Estimates for ideal, clean interfaces

surrogate r²SCAN+rVV10 predicts that Pm-3m BaMoO3(100) on P4/nmm NdSF(001) (remark: this method failed a lab check: work of separation) has a W_sep of 1.6 J m⁻². surrogate r²SCAN+rVV10 gives a Cu2ZnSnS4(001)/SrO2(001) junction a W_sep of 0.5 J m⁻². surrogate r²SCAN+rVV10 gives R-3m B6P(01-12) on Pbcm CaNb2O4(010) a W_sep of 1.3 J m⁻². surrogate r²SCAN+rVV10 gives a Ru2Si(001)/SrN2O6(110) junction (remark: this method failed a lab check: work of separation) a W_sep of 1.2 J m⁻². surrogate r²SCAN+rVV10 predicts that a CuSe2(001)/bcc W(100) junction has a W_sep of 3.8 J m⁻². surrogate r²SCAN+rVV10 predicts that a LiI(110)/Zn2V2O7(110) junction has a W_sep of 0.6 J m⁻². surrogate r²SCAN+rVV10 predicts that P4/mbm KAlF4(001) on C2/c LiTa3O8(110) has a W_sep of 0.2 J m⁻². surrogate r²SCAN+rVV10 predicts that a B(10-11)/Li2Se(111) junction has a W_sep of 1.1 J m⁻². surrogate r²SCAN+rVV10 predicts that P-3m1 TiTe2(0001) on R-3m Ca2AsI(0001) (remark: this method failed a lab check: work of separation) has a W_sep of 0.2 J m⁻². surrogate r²SCAN+rVV10 predicts that a Pt2Ge(10-10)/ZrTe2(0001) junction has a W_sep of 1 J m⁻². surrogate r²SCAN+rVV10 predicts that a ZrRu(100)/ErAs(100) junction has a W_sep of 2.8 J m⁻². surrogate r²SCAN+rVV10 gives a HoRh(110)/Ru(0001) junction a W_sep of 3.8 J m⁻². surrogate r²SCAN+rVV10 gives Ni(001) on a B-ended TiB2(0001) (aluminium diboride structure) substrate (remark: this method has passed no lab check, and failed one on pairs that react) a W_sep of 5.7 J m⁻². surrogate r²SCAN+rVV10 gives a NiB(010)/Ni3Se2(10-11) junction a W_sep of 1.9 J m⁻². surrogate r²SCAN+rVV10 gives a NiSi(001)/MnAl(001) junction a W_sep of 3.7 J m⁻². surrogate r²SCAN+rVV10 gives a Co2AlSi2(0001)/HfRu(111) junction a W_sep of 4 J m⁻².